Estimates from a network trained on simulations for possibly hypothetical materials.

Within ML-DFT (r2SCAN), Ru2Si/Cd2SeTe(110) is found to have a specific interface energy γi of 1.30 J/m².

Within ML-DFT (r2SCAN), LaSi2/CdSe(10-10) is found to have a specific interface energy γi of -1.07 J/m².

YZn/diamond(001) was studied in ML-DFT (r2SCAN), where its specific interface energy γi equals 2.73 J/m².

NbRh3 on β-Ga2O3(001) was studied in ML-DFT (r2SCAN), where its specific interface energy γi equals 1.76 J/m².

Within ML-DFT (r2SCAN), PtPb4/ZnO(10-10) is found to have a specific interface energy γi of 0.91 J/m².

Within ML-DFT (r2SCAN), Os/Ga2AsP(110) is found to have a specific interface energy γi of 1.81 J/m².

CrB/F-terminated diamond(001) was studied in ML-DFT (r2SCAN), where its specific interface energy γi equals -0.86 J/m².

Pt3Pb on CdTe(001) was studied in ML-DFT (r2SCAN), where its specific interface energy γi equals 0.23 J/m².